Estimates, from a fitted model

For each compound: ML-estimated band gap [eV]; ML-estimated heat of formation [eV/atom]; ML-estimated Debye temperature Θ_D [K]; ML-estimated thermal conductivity [W/(cm K)]
Pr2S4Zn (#62) is 2.59, -1.98, 283, 0.0143
CoP12 is 0.61, -0.23, 550, 0.081
ordered Mg1.5Cd0.5ReTe3Se is 0.79, -0.52, 175, 0.0084
H4Na2O3 is 5.91, -1.38, 386, 0.0495
RbTe0.8O0.2 is 1.44, -1.08, 134, 0.0058
RhSe3Zn is 1.01, -0.56, 240, 0.0239
H3MoCO6 (#2) is 3.44, -1.40, 315, 0.0222
BBaKS3 is 3.51, -1.52, 212, 0.0111